Surrogate-model predictions

| Compound | Symmetry | Case | Functional | Remark | Result |
|---|---|---|---|---|---|
| 3C-SiC | - | S_C-S_C pair | ML-estimated HSE06 | shallow levels aren't counted | E(+4/+3) − E_VBM 1.68 eV |
| monoclinic HfO2 | P21/c | As at a Hf site next to a Cu_Hf substitution | ML-estimated HSE06 | - | binding energy (positive if they attract) (Fermi level at the host's own trapped hole's level) 0.41 eV |
| β-Ga2O3 | - | Cl_i defect adjacent to one Y atom in place of a host Ga atom | ML-estimated HSE06 | shallow levels aren't counted | (+1/0) level measured from the valence band maximum 2.65 eV |
| theta-Al2O3 | - | Be replacing Al next to a vanadium interstitial defect | ML-HSE06 hybrid DFT | - | E_bind for (Be(Al)–vanadium(i))•• formed from Be(Al)× + vanadium(i)•• (positive = bound) 1.19 eV |
| diamond cubic Si | Fd-3m | single C interstitial and the Cr_i defect on neighbouring sites | estimated HSE06 | shallow levels aren't counted | position of the +1/0 level above the VBM 0.25 eV |
| wurtzite GaN | - | nearest-neighbor pair of a Cl_i interstitial and carbon replacing a gallium atom | ML-predicted HSE06 | - | binding energy (attraction positive) for C_Ga(+1) + Cl_i(+1) → C_Ga–Cl_i(+2) 1.28 eV |
| C | Fd-3m | Ni interstitial beside Cd at a C site | ML-HSE06 | shallow levels aren't counted | 0/-1 level relative to the VBM 2.62 eV |
| wurtzite AlN | P63mc | interstitial N atom and an extra Cl atom between lattice sites on neighbouring sites | ML-predicted HSE06 | - | reaction energy gain for Cl_i(-1) + N_i(-1) → Cl_i–N_i(-2) 0.47 eV |
| quartz (SiO2) | P3221 | Na at an interstitial site paired with Re substituting for Si at nearest-neighbour distance | ML-predicted HSE06 | - | association energy for Re_Si(+2) + Na_i(+1) → Re_Si–Na_i(+3) -1.36 eV |